Surrogate-model predictions

estimated DFT (r2SCAN) run on BAs in F-43m, Au migration by the interstitial mechanism, zinc-blende, charge +1 finished: migration barrier = 1.15 eV
ML-estimated hybrid DFT (HSE06) run on h-boron nitride, niobium–gallium complex (Nb_B–Ga_B) finished: complex binding energy (isolated defects minus complex) for (Ga_B–Nb_B)^2+ from Ga_B^0 + Nb_B^2+ = 0.36 eV
surrogate hybrid DFT (HSE06) run on zinc-blende aluminum arsenide in F-43m, cubic, chlorine–boron complex (Cl_As–B_Al) finished: complex binding energy (isolated defects minus complex) for n-type limit, EF = Ec = 0.51 eV
ML-hybrid DFT (HSE06) run on 4H-silicon carbide in P6_3mc, hexagonal, fluorine–arsenic complex (F_C–As_C) finished: complex binding energy (isolated defects minus complex) for (As_C–F_C)^0 from As_C^+ + F_C^- = 1.71 eV
estimated hybrid DFT (HSE06) run on monoclinic InGaZnO4 in P2/m, No. 10, pair made of a B atom occupying a Zn lattice site and a Ti atom occupying a Zn lattice site, alloy with ordered site occupancy finished: complex binding energy (isolated defects minus complex) for (B_Zn–Ti_Zn)^3+ from B_Zn^+ + Ti_Zn^2+ = -0.33 eV
ML-hybrid DFT (HSE06) run on hafnia (HfO2) in Pca2_1, orthorhombic, tin–selenium complex (Sn_Hf–Se_O) finished: complex binding energy (isolated defects minus complex) for (Se_O–Sn_Hf)^2- from Se_O^0 + Sn_Hf^2- = 0.59 eV
ML-estimated hybrid DFT (HSE06) run on theta-aluminum oxide, gallium–carbon complex (Ga_Al–C_O) finished: complex binding energy (isolated defects minus complex) for neutral pair from neutral constituents = 0.15 eV
ML-predicted hybrid DFT (HSE06) run on α-quartz silicon dioxide in P3_221, trigonal, oxygen–copper complex (O_i–Cu_i) (remark: shallow levels aren't counted) finished: E(-/3-) - E_VBM = 7.68 eV
ML-predicted hybrid DFT (HSE06) run on wurtzite aluminum nitride in P6_3mc, hexagonal, iron–beryllium complex (Fe_Al–Be_Al) (remark: shallow levels aren't counted) finished: E(+/0) - E_VBM = 0.27 eV
surrogate DFT (r2SCAN) run on InP in F-43m, N migration by the interstitial mechanism, zinc-blende, charge -1 finished: migration barrier = 1.59 eV
ML-estimated hybrid DFT (HSE06) run on monoclinic ZrO2 in P21/c, interstitial C next to interstitial N finished: complex binding energy (isolated defects minus complex) for (C_i–N_i)^3+ from C_i^4+ + N_i^- = 2.41 eV
surrogate hybrid DFT (HSE06) run on gallium(III) nitride (GaN) in P6_3mc, hexagonal, arsenic interstitial migration, wurtzite, 5+ charge state finished: migration barrier = 2.21 eV
ML-estimated hybrid DFT (HSE06) run on diamond-cubic germanium, silicon–chlorine complex (Si_Ge–Cl_Ge) finished: complex binding energy (isolated defects minus complex) for (Cl_Ge–Si_Ge)^2+ from Cl_Ge^2+ + Si_Ge^0 = 0.13 eV
ML-hybrid DFT (HSE06) run on bixbyite In2O3 in Ia-3, Re on In's site next to Y on In's site finished: complex binding energy (isolated defects minus complex) for n-type limit, EF = Ec = 0.12 eV
surrogate hybrid DFT (HSE06) run on diamond cubic Si in Fd-3m, Ag on Si's site next to As on Si's site finished: complex binding energy (isolated defects minus complex) for (Ag_Si–As_Si)^- from Ag_Si^2- + As_Si^+ = 1.35 eV
ML-estimated hybrid DFT (HSE06) run on ordered Hf0.5Zr0.5O2 in Pc, monoclinic, lithium–iron complex (Li_i–Fe_Zr), atomically ordered alloy finished: complex binding energy (isolated defects minus complex) for (Fe_Zr–Li_i)^2+ from Fe_Zr^+ + Li_i^+ = 0.11 eV
ML-hybrid DFT (HSE06) run on 2H-tungsten disulphide in P6_3/mmc, hexagonal, vacancy–beryllium complex (V_S–Be_W) finished: complex binding energy (isolated defects minus complex) for (Be_W–V_S)^0 from Be_W^0 + V_S^0 = 1.5 eV
ML-estimated hybrid DFT (HSE06) run on cubic diamond (carbon), selenium–aluminum complex (Se_C–Al_C) finished: complex binding energy (isolated defects minus complex) for (Al_C–Se_C)^0 from Al_C^- + Se_C^+ = 1.04 eV
ML-estimated hybrid DFT (HSE06) run on zinc-blende gallium(III) phosphide, vacancy–selenium complex (V_Ga–Se_P) finished: complex binding energy (isolated defects minus complex) for n-type limit, EF = Ec = 1.75 eV
ML-predicted hybrid DFT (HSE06) run on calcium fluoride (CaF2) in Fm-3m, cubic, yttrium–nitrogen complex (Y_Ca–N_F) finished: complex binding energy (isolated defects minus complex) for (N_F–Y_Ca)^2+ from N_F^+ + Y_Ca^+ = -0.43 eV
surrogate hybrid DFT (HSE06) run on CuAu-I ordered InGaAs2 in P-4m2, N on As's site next to Ti on In's site, an ordered alloy finished: complex binding energy (isolated defects minus complex) for (N_As–Ti_In)^- from N_As^0 + Ti_In^+ + 2 e⁻ = -0.04 eV
surrogate hybrid DFT (HSE06) run on rutile (titania), sodium–aluminum complex (Na_i–Al_Ti) finished: complex binding energy (isolated defects minus complex) for neutral pair from neutral constituents = 3.21 eV